Surrogate-model predictions

{"compound": "monoclinic BiSe2 (100) on top of tetragonal PbClF (001)", "method": "ML-predicted r2SCAN+rVV10", "work per unit area to separate the interface into two free surfaces [J/m^2]": 0.24}
{"compound": "Cu (111)/InTaO4 (010) stack", "method": "ML-predicted r2SCAN+rVV10", "remark": "this method failed a lab check: a work of adhesion's change between two substrates", "reversible work per unit area to separate the interface into two free surfaces [J/m^2]": 1.38}
{"compound": "orthorhombic Nb5B6 (010) on top of monoclinic Lu2SiO5 (10-1)", "method": "ML-predicted r2SCAN+rVV10", "remark": "this method failed a lab check: work of separation", "work per unit area to separate the interface into two free surfaces [J/m^2]": 1.93}
{"compound": "hexagonal Zr (0001) on top of orthorhombic CaSnO3 (010)", "method": "ML-predicted r2SCAN+rVV10", "remark": "this method failed a lab check: work of separation", "work per unit area to separate the interface into two free surfaces [J/m^2]": 5.05}